Predictions of a model fitted to DFT for materials that may not exist

Crystal & Theory & n-SBH [eV] \\
\hline
Pb(111) bonded to YAlO$_3$(100) & ML-r2SCAN+rVV10 with HSE06 band edges & 3.14 \\
Ni(001) bonded to bixbyite-structured In$_2$O$_3$(110) & ML-r2SCAN+rVV10 with HSE06 band edges & -0.17 \\
Ir(001) bonded to YF$_3$(001) & ML-r2SCAN+rVV10 with HSE06 band edges & 4.98 \\
Re(0001) bonded to LiF(110) & ML-r2SCAN+rVV10 with HSE06 band edges & 6.04 \\
Pd(111) bonded to TeO$_2$(101) & ML-r2SCAN+rVV10 with HSE06 band edges & 1.95 \\
Pb(001) bonded to SnO2-terminated BaSnO$_3$(001) & ML-r2SCAN+rVV10 with HSE06 band edges & -0.16 \\
Au(001) bonded to Li$_2$O(111) & ML-r2SCAN+rVV10 with HSE06 band edges & 5.16 \\
CuZn(110) bonded to CaWO$_4$(001) & ML-r2SCAN+rVV10 with HSE06 band edges & 1.20 \\
Ir(001) bonded to BaF$_2$(111) & ML-r2SCAN+rVV10 with HSE06 band edges & 4.16 \\
Ni(001) bonded to Si$_2$N$_2$O(110) & ML-r2SCAN+rVV10 with HSE06 band edges & 4.16 \\
Hf(0001) bonded to LiTaO$_3$(10−10) & ML-r2SCAN+rVV10 with HSE06 band edges & 0.66 \\
Cr(110) bonded to K-terminated KMgF$_3$(001) & ML-r2SCAN+rVV10 with HSE06 band edges & 4.28 \\
Na(110) bonded to Ta$_3$N$_5$(011) & ML-r2SCAN+rVV10 with HSE06 band edges & -0.17 \\
CuPd(110) bonded to KBr(110) & ML-r2SCAN+rVV10 with HSE06 band edges & 2.36 \\
Y(0001) bonded to 4H-structured SiC(11−20) & ML-r2SCAN+rVV10 with HSE06 band edges & 1.66 \\
Cu(111) bonded to Sr-terminated SrHfO$_3$(010) & ML-r2SCAN+rVV10 with HSE06 band edges & 2.67 \\
Rh(111) bonded to LiYF$_4$(101) & ML-r2SCAN+rVV10 with HSE06 band edges & 4.65 \\
Rh(111) bonded to LiYF$_4$(112) & ML-r2SCAN+rVV10 with HSE06 band edges & 4.57 \\
CuPd(110) bonded to Y$_2$SiO$_5$(−111) & ML-r2SCAN+rVV10 with HSE06 band edges & 3.42 \\
RuAl(110) bonded to corundum-structured Al$_2$O$_3$(01−12) & ML-r2SCAN+rVV10 with HSE06 band edges & 4.09 \\
Sn(100) bonded to LaScO$_3$(001) & ML-r2SCAN+rVV10 with HSE06 band edges & 2.28 \\
NiAl(110) bonded to HfGeO$_4$(001) & ML-r2SCAN+rVV10 with HSE06 band edges & 1.73 \\
Pt(111) on WO3(010) (monoclinic tungsten trioxide structure) & ML-r2SCAN+rVV10 with HSE06 band edges & 0.17 \\
CuZn(110) bonded to K-terminated KMgF$_3$(001) & ML-r2SCAN+rVV10 with HSE06 band edges & 5.36 \\
Os(0001) bonded to diamond-structured C(110) & ML-r2SCAN+rVV10 with HSE06 band edges & 4.18 \\
Sb(0001) on LiTaO3(10−10) (lithium niobate structure) & ML-r2SCAN+rVV10 with HSE06 band edges & 1.78 \\
Al3Sc(111) on YTaO4(010) (M′-fergusonite structure) & ML-r2SCAN+rVV10 with HSE06 band edges & 0.84 \\
Ir(001) on Nb2O5(110) (B-type pentoxide structure) & ML-r2SCAN+rVV10 with HSE06 band edges & 1.36 \\
Cu(001) bonded to LiF(110) & ML-r2SCAN+rVV10 with HSE06 band edges & 5.94 \\
Pt3Sn(111) on PbF2(111) (fluorite structure) & ML-r2SCAN+rVV10 with HSE06 band edges & 2.82 \\
Pb(111) bonded to LiTaO$_3$(10−10) & ML-r2SCAN+rVV10 with HSE06 band edges & 1.11 \\
Mg(0001) bonded to Si$_2$N$_2$O(010) & ML-r2SCAN+rVV10 with HSE06 band edges & 3.53 \\